Surrogate-model predictions

Within surrogate r2SCAN+rVV10, the PrBr3 (11-20) [P6_3/m]/BaHBr (001) [P4/nmm] interface is found to have a work of separation of 0.26 J/m^2.
Within surrogate r2SCAN+rVV10, the RuAl (100) [Pm-3m]/TaN (11-20) [P-62m] interface is found to have a work of separation of 4.86 J/m^2.
Within surrogate r2SCAN+rVV10, CaZrO3 (001) with a NiAl (110) overlayer (remark: this method failed a lab check: a work of adhesion's change between two substrates) is found to have a work of separation of 1.35 J/m^2.
Within surrogate r2SCAN+rVV10, the Si (100) [Fd-3m]/HgI2 (001) [P4_2/nmc] interface is found to have a work of separation of 1.14 J/m^2.
Within surrogate r2SCAN+rVV10, the TiAl3 (001) [I4/mmm]/Nb4AlC3 (0001) [P6_3/mmc] interface is found to have a work of separation of 4.55 J/m^2.
Within surrogate r2SCAN+rVV10, P63/mcm Zr5Si3(0001) on Pm-3m CoGa(110) is found to have a work of separation of 3.23 J/m^2.
LiF (001) with a Cu (001) overlayer was studied in surrogate r2SCAN+rVV10 (remark: this method failed a lab check: a work of adhesion's change between two substrates), where its work of separation equals 0.37 J/m^2.
Within surrogate r2SCAN+rVV10, the YbHg (100) [Pm-3m]/SmSF (001) [P4/nmm] interface (remark: this method failed a lab check: work of separation) is found to have a work of separation of 1.8 J/m^2.
the Ag2BaS2 (0001) [P-3m1]/La2O3 (01-11) [P-3m1] interface was studied in surrogate r2SCAN+rVV10, where its work of separation equals 0.78 J/m^2.
Within surrogate r2SCAN+rVV10, the IrP3 (100) [Im-3]/PrOCl (001) [P4/nmm] interface is found to have a work of separation of 0.34 J/m^2.
Within surrogate r2SCAN+rVV10, the MoSe2 (0001) [P6_3/mmc]/ScCl3 (0001) [R-3] interface is found to have a work of separation of 0.25 J/m^2.
Within surrogate r2SCAN+rVV10, the Ni (110) [Fm-3m]/MoSi2 (001) [I4/mmm] interface is found to have a work of separation of 4.42 J/m^2.